Predictions of a model fitted to DFT for real and hypothetical materials:

## BiSnInNa2 in Pm-3m
ML-r²SCAN results
bulk elastic modulus: 33.6 GPa

## Cs2PaOCl5 in I4mm
ML-r²SCAN+U results
bulk elastic modulus: 14.3 GPa